compound; symmetry; case; theory; γ_surf [J/m^2]
CuInSnS₄; I4̄; (110) face; ML-DFT-r2SCAN; 0.5
LiCdGeS₃; Cm; (112) face; ML-DFT-r2SCAN; 0.4
TaCo₃; Immm; (112) face; ML-DFT-r2SCAN; 2.6
LaCu₄Zn; F4̄3m; (310) face; ML-DFT-r2SCAN; 1.2